* orthorhombic N<sub>3</sub>NaSi<sub>2</sub> in Cmc2<sub>1</sub>, O-on-N substitution (ON), growth conditions most conducive to defect formation: ML-r2SCAN with HSE06 band edges (remark: further charges may be stable) formation energy with Fermi level in mid gap 0.71 eV
* tetragonal CuGaMg<sub>2</sub>S<sub>4</sub> in I-42m, H interstitial (H<sub>i</sub>), growth conditions most conducive to defect formation: ML-r2SCAN with HSE06 band edges (remark: further charges may be stable) formation energy with Fermi level in mid gap 1.81 eV
* tetragonal NiO<sub>2</sub>Se<sub>2</sub>W in I4<sub>1</sub>/a, Ni interstitial (Ni<sub>i</sub>), growth conditions most conducive to defect formation: ML-r2SCAN with HSE06 band edges (remark: further charges may be stable) formation energy with Fermi level in mid gap 1.02 eV
* Zr2TiN4 in P4122, Zr vacancy, in the growth that favours it most: ML-r2SCAN with HSE06 band edges (remark: further charges may be stable) formation energy with Fermi level in mid gap 5.46 eV